Machine-learning estimates, not calculations

With ML-predicted r²SCAN+rVV10, we obtain for I41/a CaZnF4(001) on Fd-3m Si(110) a work of separation of 1.2 J/m².
Calculations on tantalum(110) bonded to WC-terminated ζ-Fe2N-type ditungsten carbide (110) with ML-predicted r²SCAN+rVV10 (remark: this method has passed no lab check, and failed one on pairs that react) yield a work of separation of 5.2 J/m².
With ML-predicted r²SCAN+rVV10, we obtain for nickel(111) bonded to CrB-type yttrium monosilicide (111) (remark: this method has passed no lab check, and failed one on pairs that react) a work of separation of 3.4 J/m².
With ML-predicted r²SCAN+rVV10, we obtain for tantalum(110) bonded to FeB-type hafnium monosilicide (111) (remark: this method has passed no lab check, and failed one on pairs that react) a work of separation of 3.7 J/m².
With ML-predicted r²SCAN+rVV10, we obtain for the pentatitanium trisilicide (10-10) (P6_3/mcm)/zinc hexafluorostannate (01-12) (R-3) interface (remark: this method failed a lab check: work of separation) a work of separation of 3.6 J/m².
With ML-predicted r²SCAN+rVV10, we obtain for P63/mmc La(0001) on F-43m BN(110) (remark: this method failed a lab check: work of separation) a work of separation of 1.6 J/m².
Calculations on the Ta3S2(010) (Aem2)/silicon nitride (10-10) (P31c) interface with ML-predicted r²SCAN+rVV10 (remark: this method failed a lab check: work of separation) yield a work of separation of 1.3 J/m².
Calculations on the platinum monogermanide (011) (Pnma)/pentavanadium trisilicide (110) (I4/mcm) interface with ML-predicted r²SCAN+rVV10 yield a work of separation of 3.5 J/m².
With ML-predicted r²SCAN+rVV10, we obtain for the niobium monoxide (100) (Pm-3m)/copper disulfide (100) (Pa-3) interface a work of separation of 3.8 J/m².
With ML-predicted r²SCAN+rVV10, we obtain for the titanium(10-11) (P6_3/mmc)/Ti6O(0001) (P-31c) interface a work of separation of 4.5 J/m².
Calculations on the Cd2GeAs4(001) (Pnma)/lanthanum oxyorthosilicate (100) (P2_1/c) interface with ML-predicted r²SCAN+rVV10 yield a work of separation of 0.6 J/m².
With ML-predicted r²SCAN+rVV10, we obtain for Pm-3m Ti3AlN(100) on F-43m YPtSb(100) (remark: this method failed a lab check: work of separation) a work of separation of 2.4 J/m².
With ML-predicted r²SCAN+rVV10, we obtain for the LaPd3(100) (Pm-3m)/Mo3B2(201) (P4/mbm) interface a work of separation of 3.7 J/m².
Calculations on the aluminum(100) (Fm-3m)/dysprosium dihydride (110) (Fm-3m) interface with ML-predicted r²SCAN+rVV10 yield a work of separation of 1.3 J/m².
Calculations on the zirconium dodecaboride (100) (Fm-3m)/lanthanum nitride (100) (Fm-3m) interface with ML-predicted r²SCAN+rVV10 (remark: this method failed a lab check: work of separation) yield a work of separation of 3.5 J/m².
With ML-predicted r²SCAN+rVV10, we obtain for lanthanum(001) bonded to zirconia(001) (baddeleyite type) (remark: this method failed a lab check: a work of adhesion's change between two substrates) a work of separation of 1.9 J/m².
With ML-predicted r²SCAN+rVV10, we obtain for the Ti3B4(001) (Immm)/boron nitride (110) (F-43m) interface (remark: this method failed a lab check: work of separation) a work of separation of 2.5 J/m².
Calculations on the zinc telluride (110) (F-43m)/cesium hydride (110) (Fm-3m) interface with ML-predicted r²SCAN+rVV10 yield a work of separation of 1 J/m².
With ML-predicted r²SCAN+rVV10, we obtain for the Y5Si3(10-10) (P6_3/mcm)/calcium selenide (100) (Fm-3m) interface (remark: this method failed a lab check: work of separation) a work of separation of 1 J/m².
Calculations on the lutetium(0001) (P6_3/mmc)/neodymium nitride (100) (Fm-3m) interface with ML-predicted r²SCAN+rVV10 (remark: this method failed a lab check: work of separation) yield a work of separation of 2 J/m².
With ML-predicted r²SCAN+rVV10, we obtain for the V3S(110) (I-42m)/strontium(0001) (P6_3/mmc) interface a work of separation of 1.6 J/m².
Calculations on the CuAu3(110) (Pm-3m)/niobium iron antimonide (110) (F-43m) interface with ML-predicted r²SCAN+rVV10 (remark: this method failed a lab check: work of separation) yield a work of separation of 2.8 J/m².
Calculations on the SrSn2As2(0001) (R-3m)/yttrium hexaboride (111) (Pm-3m) interface with ML-predicted r²SCAN+rVV10 yield a work of separation of 0.6 J/m².
Calculations on the palladium monogermanide (011) (Pnma)/Ta4AlC3(0001) (P6_3/mmc) interface with ML-predicted r²SCAN+rVV10 yield a work of separation of 3.3 J/m².
With ML-predicted r²SCAN+rVV10, we obtain for the lanthanum monotelluride (100) (Fm-3m)/chromium monoboride (010) (Cmcm) interface a work of separation of 2.3 J/m².
With ML-predicted r²SCAN+rVV10, we obtain for the niobium disilicide (10-10) (P6_222)/lanthanum oxide (0001) (P-3m1) interface (remark: this method failed a lab check: work of separation) a work of separation of 1.5 J/m².
Calculations on Fm-3m Th(110) on Pmmn TaNi3(010) with ML-predicted r²SCAN+rVV10 yield a work of separation of 4.3 J/m².
With ML-predicted r²SCAN+rVV10, we obtain for Cmcm CaPtO3(110) on P42/nmc HfO2(001) a work of separation of 2.2 J/m².
With ML-predicted r²SCAN+rVV10, we obtain for silver(001) bonded to ruthenium diboride-type osmium diboride (110) (remark: this method has passed no lab check, and failed one on pairs that react) a work of separation of 2.5 J/m².
Calculations on lanthanum(111) bonded to wurtzite-type gallium nitride (11−20) with ML-predicted r²SCAN+rVV10 (remark: this method failed its lab check) yield a work of separation of 2.5 J/m².
Calculations on the trinickel silicide (111) (Pm-3m)/gallium antimonide (111)A (F-43m) interface with ML-predicted r²SCAN+rVV10 (remark: this method failed a lab check: work of separation) yield a work of separation of 1.9 J/m².
With ML-predicted r²SCAN+rVV10, we obtain for the Nb3B2(100) (P4/mbm)/Sr3P4(100) (Fdd2) interface (remark: this method failed a lab check: work of separation) a work of separation of 2.7 J/m².